ML estimates

ML-DFT-HSE06 run on As4 Ca4 Sn1 (space group P21), (10-1) slab, from the bulk band edges finished: valence band maximum below the vacuum level = 3.72 eV
ML-DFT-r2SCAN run on pyrochlore In2Pt2O7, (111) slab finished: OOH adsorption energy (r2SCAN) = 2.98 eV
ML-DFT-r2SCAN run on Al1 Hf2 Pt9 (space group P4/mmm) finished: Drude plasma frequency = 2.81 eV
ML-DFT-r2SCAN run on Ir5 Si4 Y2 (space group Fmmm) finished: shear modulus = 92 GPa
ML-r²SCAN+rVV10 with HSE06 band edges run on NiSi2(110)/In4Sn3O12(100) stack (remark: this method failed a lab check) finished: barrier height ΦBn = -0.53 eV
ML-DFT-r2SCAN run on Cr1 Si1 Y1 (space group P63/mmc), (10-13) slab finished: workfunction = 3.38 eV
ML-DFT-r2SCAN run on Ca–Hf–N glass (52 at.% Ca, 20 at.% Hf and 28 at.% N, ρ = 2.359 g/cm³) (remark: a learned potential made the glass) finished: low-frequency dielectric constant = 14.4
ML-DFT-r2SCAN run on aluminum silicon lanthanum oxide glass (Si/(Al+Si+La) = 0.13, La/(Al+Si+La) = 0.1) (remark: a learned potential made the glass) finished: low-frequency dielectric constant = 9.6
ML-DFT-r2SCAN run on Bi1 Nd1 O3 (space group Pnma) finished: high-frequency dielectric constant ε∞ = 5.15
ML-DFT-HSE06 run on Ti3Sn2O10 (space group Cmm2), (100) surface, from the bulk band edges finished: valence band maximum below the vacuum level = 8.60 eV
ML-DFT-PBEsol run on Re2 V3 (space group I4/mmm), (107) slab finished: surface energy γ = 3.72 J/m²
ML-DFT-r2SCAN run on Li3 O4 Pa1 (space group P2/c) finished: enthalpy of formation = -2.92 eV atom⁻¹
ML-r²SCAN with HSE06 band edges run on SrSO4 (strontium sulfate) (space group Cmcm), O(i) defect (remark: further charges may be stable) finished: transition level ε(1+/0) measured from the VBM = 1.31 eV
an ML model of the study of a defect (r²SCAN+rVV10, against HSE06's band edges) run on Ag2 Cd1 S1 Sn1 Te3 (space group Cm), H(i) defect (remark: further charges may be stable) finished: ΔHf of the defect at EF = E_VBM + Eg/2 in its most favorable growth limit = 1.34 eV
ML-r²SCAN+rVV10 run on Cs2ZrO3 (cesium zirconate) (space group P21/c) finished: average electron effective mass = 0.52 m_0
ML-r²SCAN+rVV10 with HSE06 band edges run on monolayer WS2/Bi(01-12) interface (remark: this method failed a lab check) finished: barrier height ΦBn = 0.52 eV